Neural-network predictions for real and hypothetical materials

| Compound | Method | Remark | Interfacial work of separation [J m-2] |
|---|---|---|---|
| fcc Au(110)/cubic ScPt3(100) junction | ML-r2SCAN+rVV10 | this method failed a lab check | 3.31 |